Properties predicted by machine learning for known or invented materials:

compound  functional  remark  predicted Tauc band gap [eV]
melt-quenched amorphous SnInWBOx (Sn:In:W:B = 58:22:14:6)  ML-r²SCAN with HSE06's shift  a learned potential made the glass; this method failed a lab check  3.13
amorphous Hf41Si39Al20 oxide  ML-r²SCAN with HSE06's shift  a learned potential made the glass; this method failed a lab check  5.97
melt-quenched amorphous ZrZnOx (Zr:Zn = 73:27)  ML-r²SCAN with HSE06's shift  a learned potential made the glass; this method failed a lab check  5.02
amorphous Mg95Ta5 oxynitride with 17% N  ML-r²SCAN with HSE06's shift  a learned potential made the glass; this method failed a lab check  3.46
melt-quenched amorphous ZrWSiOx (Zr:W:Si = 71:18:11)  ML-r²SCAN with HSE06's shift  a learned potential made the glass; this method failed a lab check  4.33
amorphous B66Bi34 oxide  ML-r²SCAN with HSE06's shift  a learned potential made the glass; this method failed a lab check  4.31
melt-quenched amorphous La-Si-Al-O-N (cation ratio La:Si:Al = 89:6:5, N/(N+O) = 0.5)  ML-r²SCAN with HSE06's shift  a learned potential made the glass; this method failed a lab check  2.77
melt-quenched amorphous tantalum hafnium silicon oxide (Hf/(Ta+Hf+Si) = 0.13, Si/(Ta+Hf+Si) = 0.1)  ML-r²SCAN with HSE06's shift  a learned potential made the glass; this method failed a lab check  4.77